| Crystal | Symmetry | System | Method | Formation energy of a close antisite pair [eV] |
|---|---|---|---|---|
| orthorhombic Ru8Si3WY | No. 25 | tungsten–ruthenium anti-site defect pair, charge: 0 | ML-r2SCAN | -0.05 |